None of the values below was calculated or measured; each is a machine-learned estimate of what the named method would yield. Some random noise has been added.

The segregation energy (best interface site versus semiconductor bulk, negative values favour pile-up) for the In-on-Si substitution at the interface that SiGe(001) forms with Hf5Ge3 (Mn5Si3 type) (remark: an idealized interface), according to ML-estimated r2SCAN, is about -0.94 eV.
This section concerns Si with one Na atom in place of a host Si atom sitting right next to Ag occupying one Si site, whose pair binding energy (energy of the isolated neutral defects minus that of the neutral pair) in ML-estimated HSE06 is 1.55 eV.
Within ML-estimated r2SCAN, the segregation energy (final minus initial energy as the dopant leaves the semiconductor interior for the best interface site) for one Cl atom in an interstitial position at the Si(001) face beneath a layer of PtGe2 (CaCl2 type) (remark: an idealized interface) comes to -3.5 eV.
Result for the nearest-neighbour pair of a single Re atom replacing Hf and a vacancy left by a missing Hf atom in hafnon, HfSiO4, ML-estimated HSE06 level, defect binding energy (pair and separate parts all uncharged, positive means bound): about 3.69 eV.
Next is an interstitial Li atom located at the Si(111)/Gd5Si3 boundary (remark: an idealized interface), where ML-estimated r2SCAN puts the segregation energy (final minus initial energy as the dopant leaves the semiconductor interior for the best interface site) at 0.0 eV.
For MoN(10-11) (δ-MoN structure) covered first with S at a dose of 8.5e14 cm^-2 and then with Rh(111) (remark: this method has passed no lab check, and failed one on pairs that react), the film-substrate work of separation (including relaxation, with the impurity remaining on the surface where it is more stable) at the ML-estimated r2SCAN+rVV10 level of theory is about 2.3 J/m2.
The table lists the ML-estimated r2SCAN interface segregation energy (lowest-energy interface site minus semiconductor bulk site) for Sc on Si(001) with a single Nb interstitial at the interface (remark: an idealized interface) as about -1.9 eV.
System: substitutional N on the Si site at the Si(111) face beneath a layer of YS (remark: an idealized interface); functional: ML-estimated r2SCAN; interfacial segregation energy: -0.99 eV.
In ML-estimated r2SCAN, the segregation energy (best interface site versus semiconductor bulk, negative values favour pile-up) associated with Li at an interstitial site in the interfacial region of CuS2/Si(001) (remark: an idealized interface) is about -1.4 eV.
The ML-estimated r2SCAN value of the impurity-modified work of separation for Rh(111) in contact with KTaO3(110) (cubic perovskite structure) across an interface containing 3.0 atoms of F per square nanometre (remark: not checked against measurements) is 1.4 J/m2.
We report the ML-estimated r2SCAN relaxed work of separation (cost per unit area of detaching the film, with the impurity on the more favourable face) for NiAl(110) on rhenium diboride-type ReB2(10-10) with S at a coverage of 0.56 ML between them (remark: not checked against measurements) as 0.28 J/m2.
